Surrogate-model predictions

film of Pt₂Si₃(0001) on Cu₃Al(100) by estimated r2SCAN+rVV10 → interfacial work of separation 2.67 J m⁻²
P63/mmc Sr(10-11) on P63/mmc Cd(10-10) by estimated r2SCAN+rVV10 → interfacial work of separation 1.46 J m⁻²
film of ZrGe(001) on ScPt(111) by estimated r2SCAN+rVV10 → interfacial work of separation 2.52 J m⁻²
film of Hf₅Te₄(110) on Ni₂Ge(001) by estimated r2SCAN+rVV10 → interfacial work of separation 2.32 J m⁻²
R-3m PtCoO2(0001) on Fm-3m Cu(100) by estimated r2SCAN+rVV10 → interfacial work of separation 5.11 J m⁻²
film of Hf₃Ge₂(100) on ZrSi₂(010) by estimated r2SCAN+rVV10 → interfacial work of separation 3.84 J m⁻²
film of TaSb₂(001) on RbDyS₂(0001) by estimated r2SCAN+rVV10 (remark: this method failed a lab check: work of separation) → interfacial work of separation 0.37 J m⁻²
film of LiPb(11-20) on Pd₂Si(10-10) by estimated r2SCAN+rVV10 → interfacial work of separation 1.83 J m⁻²